Machine-learning estimates, not calculations

- monoclinic ZrTe$_{3}$(001) deposited on tetragonal ZnSnAs$_{2}$(110): ML-r²SCAN+rVV10 (remark: this method failed a lab check: work of separation) work of separation (WoS) 0.4 J m-2
- hexagonal Hf$_{3}$Al$_{3}$C$_{5}$(0001) deposited on hexagonal LaCu$_{2}$(10-11): ML-r²SCAN+rVV10 work of separation (WoS) 2.6 J m-2
- tetragonal Bi$_{2}$O$_{2}$Se(112) deposited on orthorhombic Bi$_{2}$MoO$_{6}$(120): ML-r²SCAN+rVV10 work of separation (WoS) 0.6 J m-2
- orthorhombic ZrGe$_{2}$(021) deposited on tetragonal MnO$_{2}$(100): ML-r²SCAN+rVV10 (remark: this method failed a lab check: work of separation) work of separation (WoS) 1.9 J m-2
- cubic ErMg(100) deposited on orthorhombic SrHfO$_{3}$(010): ML-r²SCAN+rVV10 (remark: this method failed a lab check: work of separation) work of separation (WoS) 2 J m-2
- cubic TmIn$_{3}$(100) deposited on hexagonal Ta$_{4}$AlC$_{3}$(0001): ML-r²SCAN+rVV10 work of separation (WoS) 3.3 J m-2
- cubic Nb(110) deposited on orthorhombic V$_{2}$C(010): ML-r²SCAN+rVV10 work of separation (WoS) 4.9 J m-2
- hexagonal ZrB$_{2}$(10-11) deposited on orthorhombic GeS(100): ML-r²SCAN+rVV10 (remark: this method failed a lab check: work of separation) work of separation (WoS) 1.7 J m-2
- Pnma ScAlO3(100) on Fd-3m CoAl2O4(110): ML-r²SCAN+rVV10 work of separation (WoS) 1.9 J m-2
- hexagonal HfB$_{2}$(0001) deposited on monoclinic Nb$_{6}$C$_{5}$(110): ML-r²SCAN+rVV10 work of separation (WoS) 4.6 J m-2
- Na(110) on top of SiO$_{2}$(0001) (quartz type): ML-r²SCAN+rVV10 (remark: this method failed a lab check: a work of adhesion's change between two substrates) interfacial cleavage energy 0.4 J m-2
- orthorhombic CaAg(111) deposited on tetragonal TaO$_{2}$(100): ML-r²SCAN+rVV10 work of separation (WoS) 1.3 J m-2
- Fm-3m TiN(100) on P4/nmm SrTiN2(001): ML-r²SCAN+rVV10 (remark: this method failed a lab check: work of separation) work of separation (WoS) 0.8 J m-2
- TiO$_{2}$(100) (P4$_{2}$/mnm) deposited on orthorhombic FeSe$_{2}$(010): ML-r²SCAN+rVV10 work of separation (WoS) 0.9 J m-2
- Cmcm SrSn(111) on Pnma IrSi(101): ML-r²SCAN+rVV10 work of separation (WoS) 1.8 J m-2
- cubic YPd$_{3}$(111) deposited on orthorhombic TaNi$_{3}$(100): ML-r²SCAN+rVV10 work of separation (WoS) 3.8 J m-2
- Sc(0001) on top of Li-terminated γ-LiAlO2-structured LiAlO$_{2}$(101): ML-r²SCAN+rVV10 (remark: this method failed a lab check: a work of adhesion's change between two substrates) interfacial cleavage energy 1.3 J m-2
- cubic Li(100) deposited on cubic YIr$_{2}$(100): ML-r²SCAN+rVV10 work of separation (WoS) 2.6 J m-2
- rhombohedral Sb(0001) deposited on cubic FeNi$_{3}$(111): ML-r²SCAN+rVV10 work of separation (WoS) 1.8 J m-2
- tetragonal PrOI(001) deposited on trigonal La$_{2}$O$_{2}$S(01-11): ML-r²SCAN+rVV10 work of separation (WoS) 0.2 J m-2
- hexagonal LaGa$_{2}$(0001) deposited on cubic Na$_{2}$Te(111): ML-r²SCAN+rVV10 (remark: this method failed a lab check: work of separation) work of separation (WoS) 0.6 J m-2
- orthorhombic Ni$_{2}$Si(001) deposited on trigonal SiTe$_{2}$(01-11): ML-r²SCAN+rVV10 work of separation (WoS) 2.1 J m-2
- cubic Be$_{2}$C(111) deposited on cubic GaAs(111)A: ML-r²SCAN+rVV10 work of separation (WoS) 0.6 J m-2
- cubic K(111) deposited on trigonal La$_{2}$O$_{3}$(0001): ML-r²SCAN+rVV10 (remark: this method failed a lab check: work of separation) work of separation (WoS) 0.3 J m-2